AgBiBr₈Co₂ in Cmmm, #65 by ML-r²SCAN+U → distance to the next conduction band of its spin 0.07 eV
F₄MnNa₂O₃P in P2₁/c, #14 by ML-r²SCAN+U → distance to the next conduction band of its spin 0.00 eV